Approximate values from a learned model for possibly hypothetical materials (not calculations).

Compound  Space group  Theory  Electron effective mass [m_0]
C9K11N3O4  No. 4  ML-r2SCAN+rVV10  2.9
Cu4U2O9  No. 60  ML-r2SCAN+U  9.6
Li3In2Ag3I12  P21  ML-r2SCAN+rVV10  0.71
Li4MnSiO6  No. 5  ML-r2SCAN+U  6.5
AgCrHfS4  No. 8  ML-r2SCAN meta-GGA  0.86
talc (Mg3Si4O10(OH)2)  No. 2  ML-r2SCAN+rVV10  0.50
ZnCuAsP3O12  C2/m  ML-r2SCAN meta-GGA  14.4
Ba2GeP2  No. 14  ML-r2SCAN+rVV10  0.61
Fe(OH)Cl  No. 14  ML-r2SCAN+U+rVV10  15.1
NdH2I  No. 166  ML-r2SCAN+rVV10  0.87
Ag2Al2Te3S  C2  ML-r2SCAN+rVV10  0.183
Ba8Sc3Sb5O24  No. 221  ML-HSE06 with spin-orbit coupling where it matters, over all directions  0.57